# Output of a DFT surrogate for possibly hypothetical materials (not simulated directly)

Calculations on scandium orthoarsenate (011̄1) in P3₁21, trigonal with ML-r2SCAN+rVV10 yield a surface energy of 0.84 J/m².